WCrRb4O4F8 (10-12) surface (#186) by ML-r²SCAN → VBM depth below vacuum 6.06 eV